compound	space group	system	functional	remark	result
AgScSe2	Fd-3m	(210) surface	ML-r2SCAN	-	surface energy 0.51 J/m2
amorphous Si65La35 oxynitride with 8% N	-	-	ML-HSE06	a learned potential made the glass	predicted gap with tail states 5.05 eV
K3InBr6	P21/c	-	ML-r²SCAN+rVV10	-	electron effective mass 0.84 m_e
Ba2YTiIn4Au4	P-3m1	-	ML-r2SCAN	-	bulk modulus 60 GPa
SrNbSi2O7	C2	-	ML-HSE06	-	predicted band gap 2.20 eV
orthorhombic Mg2SiO4(100) with a rhombohedral LiPb(11-20) overlayer	-	-	ML-r²SCAN+rVV10	this method failed a lab check	work of separation 0.99 J/m²
Ba2Ca(BO3)2	C2/m	Te substituting for B	ML-HSE06	further charges may be stable	transition level above valence band (0/-1) 3.28 eV
Hf0.4Ti0.6O2/InP	-	-	ML-r²SCAN with hybrid band edges	a learned potential made the glass; this method failed a lab check	electron barrier 1.56 eV
CsHf2Tl2SiTe3	P63/mmc	-	ML-r²SCAN+rVV10	-	shear modulus 20.1 GPa
orthorhombic Ta3N5(001) with an orthorhombic Sb2Se3(100) overlayer	-	-	ML-r²SCAN+rVV10	this method failed a lab check	work of separation 0.55 J/m²
Rb5LiO2Te	P4/mmm	-	ML-r2SCAN	-	mean lattice thermal conductivity with one isotope of each element at 300 K by the Boltzmann equation in r2SCAN 0.85 W/(m K)
Gd4CCl5	C2/m	-	ML-r2SCAN	-	resistivity at 300 K 133 μΩ cm
ZnSc2GeN4	I-42m	-	ML-r2SCAN	-	electronic permittivity by r2SCAN 6.15
BaBeTe2	C2/c	single Te ↔ Be site swap, charge: 0	ML-r²SCAN+rVV10	-	energy to exchange two nearby atoms 4.26 eV
Pt5GaSe	P4/mmm	-	ML-r2SCAN	-	plasma energy in r2SCAN 3.20 eV
Ga2HfO5	Cmc21	(110) facet	ML-r2SCAN	-	surface energy 1.02 J/m2